# Predictions of a model fitted to DFT for known or invented materials

Calculations on a neutral Pb vacancy in Cs4Np4Te2Pb2W3Se16 (C2/m) (Pb-rich) with ML-r2SCAN+rVV10 yield a formation energy of 2.02 eV. With ML-r2SCAN, we obtain for a neutral Ga-site vacancy in GaRh5Zn4 (P4/mmm, tetragonal) (Ga-rich) a formation energy of 3.35 eV. With ML-r2SCAN, we obtain for a neutral B-site vacancy in B2BaO6Zr (P21/m, monoclinic) (B-rich) a formation energy of 9.06 eV. Calculations on a neutral Sb-site vacancy in AlO6SbSr2 (I4/m, tetragonal) (Sb-rich) with ML-r2SCAN yield a formation energy of 11.28 eV. With ML-r2SCAN, we obtain for a neutral Si-site vacancy in C2SiTi3 (P63/mmc, hexagonal) (Si-rich) a formation energy of 1.92 eV. With ML-r2SCAN, we obtain for a neutral Co-site vacancy in Co2CuGe2 (P-6m2, hexagonal) (Co-rich) a formation energy of 0.32 eV. With ML-r2SCAN, we obtain for a neutral Ca-site vacancy in Ca3IrO6Zn (C2/c, monoclinic) (Ca-rich) a formation energy of 5.94 eV. With ML-r2SCAN, we obtain for a neutral Te-site vacancy in CrScTe2 (P42/mcm, tetragonal) (Te-rich) a formation energy of 2.98 eV. Calculations on a neutral Sc-site vacancy in CInSc3 (Pm-3m, cubic) (Sc-rich) with ML-r2SCAN yield a formation energy of 4.50 eV. Calculations on a neutral In-site vacancy in AuInMg (P-62m, hexagonal) (In-rich) with ML-r2SCAN yield a formation energy of 0.81 eV. Calculations on a neutral Sr-site vacancy in AuCSr2 (Cmcm, orthorhombic) (Sr-rich) with ML-r2SCAN yield a formation energy of 1.95 eV. Calculations on a neutral Ge-site vacancy in Ag2GeMgS4 (I-4, tetragonal) (Ge-rich) with ML-r2SCAN yield a formation energy of 4.43 eV. With ML-r2SCAN, we obtain for a neutral C vacancy in U3Hf2C5 (C2/m) (C-rich) a formation energy of 1.77 eV. Calculations on a neutral S-site vacancy in AlLi2S4Sc (C2, monoclinic) (S-rich) with ML-r2SCAN yield a formation energy of 4.02 eV. With ML-r2SCAN+rVV10, we obtain for a neutral Ag-site vacancy in AgIn3Se5 (P21, monoclinic) (Ag-rich) a formation energy of 0.98 eV. With ML-r2SCAN, we obtain for a neutral Hf-site vacancy in Hf41Si23 (P422, tetragonal) (Hf-rich) a formation energy of 0.52 eV.